# Output of a DFT surrogate

crystal & space group & functional & remark & maximum zone-center phonon frequency (no LO-TO splitting) [cm-1] \\
\hline
monoclinic Hf$_{4}$Zr$_{2}$N$_{5}$ & C2/m, monoclinic & ML-r²SCAN & without LO-TO splitting & 577 \\
monoclinic Cd$_{2}$PdNpO$_{6}$ & Cm, monoclinic & ML-r2SCAN+rVV10 & without LO-TO splitting & 682 \\
tetragonal MgScO$_{2}$ & I4/mmm, tetragonal & ML-r²SCAN & without LO-TO splitting & 533 \\
Sr3LuBiB4O12 & R-3c & ML-r²SCAN & without LO-TO splitting & 1326 \\